A machine-learned model estimated all of the following values to approximate the stated functional; they are not calculations or measurements. Some random noise has been added.

If you need the relaxed work of separation (cost per unit area of detaching the film, with the impurity on the more favourable face) for GeO2(110) (rutile type) covered first with 5.6e14 atoms/cm² of O and then with CuPd(110) (remark: not checked against measurements), estimated r2SCAN gives 0.7 J/m².
Checked the estimated HSE06 pair binding energy for neutral defects (energy cost of separating the pair) for a nearest-neighbor Ti_{i}–Fe_{i} pair in ferroelectric orthorhombic HfO2 and got about 0.8 eV.
We report the estimated HSE06 complex binding energy (neutral defects, positive means attraction) for S_O–Sc_i in baddeleyite (zirconium dioxide) as about 0.0 eV.
For a system consisting of one Zn atom in an interstitial position added to the CV complex in diamond-cubic Ge (remark: all defects neutral), the estimated HSE06 stepwise interstitial binding energy is about 4.83 eV.
As for a titanium–calcium defect pair (Ti_i–Ca_Hf) in HfZrO4 (HZO) (Pc, ordered alloy phase), the pair binding energy (positive means attraction) for neutral pair from neutral constituents with estimated HSE06 comes out at about 6.4 eV.
